{"compound": "tetragonal HfTiIr₂", "space_group": "I4/mcm", "method": "ML-r²SCAN", "C66 [GPa]": 106.0}
{"compound": "tetragonal TiAl(110) with a tetragonal MnAl(201) overlayer", "method": "ML-r2SCAN+rVV10", "CPD [eV]": 0.23}
{"compound": "monoclinic Ba₂V₂O₇(1 1 1̄) slab", "space_group": "C2/m", "system": "from the bulk band edges", "method": "ML-r²SCAN", "electron affinity (EA) [eV]": 2.92}
{"compound": "tetragonal HgAl₂O₄", "space_group": "I4̄", "method": "ML-r2SCAN+rVV10", "C11 [GPa]": 158}
{"compound": "tetragonal Y₆RuMn", "space_group": "I4/mmm", "method": "ML-r²SCAN", "luminous transmittance T_lum for a 10 nm thin film [%]": 32.3}
{"compound": "orthorhombic Pu₂Si₃", "space_group": "Fmmm", "method": "ML-r²SCAN", "N(EF) with SOC [per eV per atom]": 0.83}
{"compound": "SrSc2Ge2C", "space_group": "P4/mmm", "method": "ML-r²SCAN", "vF,rms [×10⁵ m/s]": 4.89}
{"compound": "orthorhombic LaIn₃", "space_group": "Pnma", "method": "ML-r²SCAN", "absorptive part of the interband relative permittivity at 1 eV": 54.4}